Neural-network predictions for real and hypothetical materials (not simulated directly).

Q: What does ML-r²SCAN+rVV10 give for La6Sc4Te3P5S2(010) surface (Amm2, orthorhombic)?
A: The E_vac − EF is 3.14 eV.

Q: What does ML-DFT (r2SCAN) give for LaFe2Si2(001) surface (I4/mmm, tetragonal)?
A: The E_vac − EF is 1.92 eV.

Task: estimate the ML-DFT (r2SCAN) result for Ti6Sn2N(0001) surface (P-3m1, trigonal).
Answer: E_vac − EF 4.28 eV

Q: What does ML-DFT (r2SCAN) give for the (10-1) surface of Hf6ON5 (C2/m)?
A: The E_vac − EF is 2.10 eV.